{"compound": "tetragonal InPt₄Ir₄", "space_group": "P4/m", "method": "ML-DFT (r2SCAN)", "spin polarization P at the Fermi energy [%]": -1}